Estimates for ideal, clean interfaces

estimated r²SCAN+rVV10 predicts that NbAs(001) [I41md]/ZnV2O6(10-1) [C2/m] (remark: this method failed a lab check: work of separation) has a work of separation W_sep of 2.65 J m-2.
estimated r²SCAN+rVV10 gives RuGe(100) [P213]/Cs2PtCl6(100) [Fm-3m] a work of separation W_sep of 0.37 J m-2.
estimated r²SCAN+rVV10 gives TaN(100) [Fm-3m]/La2BiO2(103) [I4/mmm] a work of separation W_sep of 1.51 J m-2.
estimated r²SCAN+rVV10 predicts that Fm-3m NbN(100) on Pm-3m AuZn(110) has a work of separation W_sep of 1.67 J m-2.
estimated r²SCAN+rVV10 predicts that P63/mmc MnSb(10-11) on Cmcm CaSO4(100) (remark: this method failed a lab check: work of separation) has a work of separation W_sep of 0.48 J m-2.
estimated r²SCAN+rVV10 predicts that LaNi2(100) [Fd-3m]/LaN(100) [Fm-3m] (remark: this method failed a lab check: work of separation) has a work of separation W_sep of 1.96 J m-2.
estimated r²SCAN+rVV10 gives V3S(101) [I-42m]/RuO2(101) [P42/mnm] a work of separation W_sep of 4.39 J m-2.
estimated r²SCAN+rVV10 gives LiC(101) [Immm]/BeTe(110) [F-43m] a work of separation W_sep of 0.37 J m-2.
estimated r²SCAN+rVV10 gives Bi(0001) [R-3m]/Ba2BiSbO6(0001) [R-3] (remark: this method failed a lab check: work of separation) a work of separation W_sep of 0.39 J m-2.
estimated r²SCAN+rVV10 predicts that MnGa(001) [P4/mmm]/TbN(100) [Fm-3m] (remark: this method failed a lab check: work of separation) has a work of separation W_sep of 2.45 J m-2.
estimated r²SCAN+rVV10 gives Fm-3m Au(111) on Im-3m Cr(111) a work of separation W_sep of 3.42 J m-2.
estimated r²SCAN+rVV10 predicts that Im-3m W(100) on Pm-3m LaAlO3(110) (remark: this method failed a lab check: work of separation) has a work of separation W_sep of 2.4 J m-2.
estimated r²SCAN+rVV10 gives Cmcm AgCuS(010) on Fm-3m NaCl(100) a work of separation W_sep of 0.24 J m-2.
estimated r²SCAN+rVV10 predicts that Sn(110) [I41/amd]/WC(10-11) [P-6m2] has a work of separation W_sep of 2.72 J m-2.
estimated r²SCAN+rVV10 predicts that AgAuF4(101) [I4/mcm]/Se(10-10) [P3121] has a work of separation W_sep of 0.27 J m-2.
estimated r²SCAN+rVV10 predicts that Ti3SiC2(0001) [P63/mmc]/VRh3(110) [Pm-3m] has a work of separation W_sep of 5.41 J m-2.
estimated r²SCAN+rVV10 gives Cmc21 SrBi2Ta2O9(100) on Fd-3m CoAl2O4(100) a work of separation W_sep of 3.77 J m-2.
estimated r²SCAN+rVV10 predicts that TiSi(001) [Pnma]/CaZn2As2(0001) [P-3m1] (remark: this method failed a lab check: work of separation) has a work of separation W_sep of 1.48 J m-2.
estimated r²SCAN+rVV10 gives KBr(100) [Fm-3m]/Ca3AsN(100) [Pnma] a work of separation W_sep of 0.34 J m-2.
estimated r²SCAN+rVV10 gives Sr3SiO(010) [Pnma]/Ba3SiO5(001) [I4/mcm] a work of separation W_sep of 2.09 J m-2.
estimated r²SCAN+rVV10 gives HfZrO4(101) [P-1] [baddeleyite (-101)]/AlInN2(010) [Pmc21] [wurtzite (10-10)] a work of separation W_sep of 2.18 J m-2.
estimated r²SCAN+rVV10 predicts that Pm-3m TmAu(110) on P63mc PbI2(0001) (remark: this method failed a lab check: work of separation) has a work of separation W_sep of 0.73 J m-2.
estimated r²SCAN+rVV10 predicts that Dy(0001) [P63/mmc]/Sr3V2O8(0001) [R-3m] (remark: this method failed a lab check: work of separation) has a work of separation W_sep of 1.3 J m-2.
estimated r²SCAN+rVV10 predicts that Ir3Si4(100) [Pnma]/MgBe2N2(10-11) [P-3m1] (remark: this method failed a lab check: work of separation) has a work of separation W_sep of 1.08 J m-2.